The following values are all machine-learning estimates of the named functional's results, rather than calculations or measurements. Some random noise has been added.

According to surrogate r2SCAN, the relaxed work of separation (impurity left on the energetically preferred surface) for Mo(110)/NbC(001) (rock salt structure) with 5.0 C atoms per square nanometre between film and substrate (remark: not checked against measurements) equals 2.56 J/m2.
In the surrogate HSE06 description of a defect pair in SiGe (F-43m) with the Zr_i defect next to a single As atom replacing Ge, the pairing energy (isolated neutral defects minus neutral pair, positive if bound) is about 0.79 eV.
In surrogate HSE06, the binding energy of the added interstitial associated with the defect in Si (Fd-3m) made by adding an interstitial Fe atom to a cluster of two Ga substituted next to a vacancy (remark: all defects neutral) is 2.5 eV.
At the surrogate r2SCAN level, the minimum segregation energy (interface minus semiconductor interior, at the most favourable site) for substitutional S on the Si site at the Mo3P/Si(111) interface (remark: an idealized interface) is -2.58 eV.
The surrogate HSE06 value of the binding energy for the nearest-neighbour configuration of the C_Zr substitutional defect and an empty Zr lattice site in zircon, ZrSiO4 (remark: all defects neutral) is about 1.85 eV.
Applied to one Mg atom in place of a host Ge atom placed at the CoSi2-on-Ge(001) interface (remark: an idealized interface), surrogate r2SCAN gives the best-site segregation energy as -1.6 eV.
For a defect pair in germanium with the Br_Ge substitutional defect next to W substituting for Ge, the defect binding energy (pair and separate parts all uncharged, positive means bound) expected from surrogate HSE06 is 1.97 eV.
The surrogate HSE06 functional places the binding energy (separated minus paired, all defects neutral) for the nearest-neighbour configuration of Cl on the Ge sublattice and a single Sr atom replacing Ge in germanium at about 3.3 eV.
For the film-substrate work of separation (including relaxation, with the impurity remaining on the surface where it is more stable) of the Tl(0001)-on-rock salt-type TaC(001) interface carrying H impurities at 6.0e14 cm⁻² (remark: not checked against measurements), surrogate r2SCAN yields 0.86 J/m2.
Applied to a vacancy whose nearest neighbours include one C and one Se in Ge (remark: all defects neutral), surrogate HSE06 gives the total binding energy as 2.3 eV.
For a system consisting of AlN (P63mc) with S substituting for N sitting right next to interstitial Mo, the surrogate HSE06 binding energy (separated minus paired, all defects neutral) is 0.4 eV.
In this work, the impurity-modified work of separation for Rh(111) bonded to α-cristobalite-type SiO2(101) with N at 0.33 monolayer coverage in between (remark: not checked against measurements) at the surrogate r2SCAN level is 0.06 J/m2.
The surrogate r2SCAN+rVV10 value of the interfacial work of separation for the Au(111)-on-NiSi2(110) (fluorite structure) interface carrying Cl at a coverage of 1.00 ML (remark: this method has passed no lab check, and failed one on pairs that react) is about 1.1 J/m2.
Here the interface segregation energy (referenced to the dopant inside the semiconductor, negative if the best interface site attracts it) for the Co_i defect at an interface site in the YIn3 (relaxed from COD 1539399)/Si(110) stack (remark: an idealized interface) is given by surrogate r2SCAN as -1.7 eV.
The predicted relaxed interfacial work of separation for an interface holding 12.7 atoms/nm² of C between Cu(111) and YB6(111) (calcium hexaboride structure) (remark: this method has passed no lab check, and failed one on pairs that react), using surrogate r2SCAN+rVV10, is about 1.4 J/m2.
System: substitutional Re on the Ge site as a nearest neighbour of the La_Ge substitutional defect in Ge (Fd-3m); functional: surrogate HSE06; pair binding energy (neutral charge states, negative if unbound): 1.50 eV.
